ML estimates for materials that may not exist (not first-principles results)

1. crystalline Al3Cu–a-HfO2 interface: ML-r²SCAN (remark: a learned potential made the glass; this method failed a lab check) metal gate effective work function 3.49 eV
2. Co3Lu–a-Al2O3 interface, with 7 O/nm² at the interface: ML-r²SCAN (remark: a learned potential made the glass; this method failed a lab check) metal gate effective work function 4.07 eV
3. crystalline Zr3TiN4–a-HfSiO4 interface, with 7 O/nm² at the interface: ML-r²SCAN (remark: a learned potential made the glass; this method failed a lab check) metal gate effective work function 4.91 eV
4. largely disordered Ti3Ca on amorphous ZrO2 with 4.5 O/nm² between them: ML-r²SCAN (remark: a learned potential made the glass; this method failed a lab check) metal gate effective work function 3.47 eV
5. crystalline TaMoN2 on amorphous ZrO2 with 2 O/nm² between them: ML-r²SCAN (remark: a learned potential made the glass; this method failed a lab check) metal gate effective work function 3.98 eV
6. Sb3Ta–a-HfO2 interface: ML-r²SCAN (remark: a learned potential made the glass; this method failed a lab check) metal gate effective work function 4.60 eV
7. Al3W–a-HfO2 interface: ML-r²SCAN (remark: a learned potential made the glass; this method failed a lab check) metal gate effective work function 3.53 eV
8. Zr3Cd on amorphous HfO2: ML-r²SCAN (remark: a learned potential made the glass; this method failed a lab check) metal gate effective work function 3.50 eV